ML-r2SCAN+rVV10 gives Al-Sc-O-N glass (cation ratio Al:Sc = 69:31, N/(N+O) = 0.14) (remark: a learned potential made the glass) a density of 3.33 g/cm³.
ML-r2SCAN+rVV10 predicts that Ge–P–Te glass (12 at.% Ge, 11 at.% P and 77 at.% Te) (remark: a learned potential made the glass) has a density of 5.33 g/cm³.
ML-r²SCAN gives glassy Fe–Ta–P (75 at.% Fe, 17 at.% Ta and 8 at.% P) (remark: a learned potential made the glass) a density of 9.72 g/cm³.
ML-r²SCAN predicts that amorphous W38Zr62 (remark: a learned potential made the glass) has a density of 10.28 g/cm³.
ML-r2SCAN+rVV10 predicts that amorphous Si41S59 (remark: a learned potential made the glass) has a density of 2.05 g/cm³.
ML-r2SCAN+rVV10 predicts that Pt–Ge–Te glass (25 at.% Pt, 15 at.% Ge and 60 at.% Te) (remark: a learned potential made the glass) has a density of 7.23 g/cm³.
ML-r2SCAN+rVV10 predicts that ZnWGeOx glass (Zn:W:Ge = 67:22:11) (remark: a learned potential made the glass) has a density of 5.84 g/cm³.
ML-r2SCAN+rVV10 gives Zr–Ge–Si–Se glass (4 at.% Zr, 12 at.% Ge, 61 at.% Si and 23 at.% Se) (remark: a learned potential made the glass) a density of 3.64 g/cm³.
ML-r2SCAN+rVV10 predicts that Al-B-Si-O-N glass (cation ratio Al:B:Si = 49:26:25, N/(N+O) = 0.25) (remark: a learned potential made the glass) has a density of 2.71 g/cm³.
ML-r2SCAN+rVV10 predicts that SiPAlOx glass (Si:P:Al = 67:19:14) (remark: a learned potential made the glass) has a density of 2.29 g/cm³.
ML-r2SCAN+rVV10 gives amorphous Sb51Te36Se13 (remark: a learned potential made the glass) a density of 5.83 g/cm³.
ML-r2SCAN+rVV10 gives Si–Te–Se glass (34 at.% Si, 54 at.% Te and 12 at.% Se) (remark: a learned potential made the glass) a density of 4.16 g/cm³.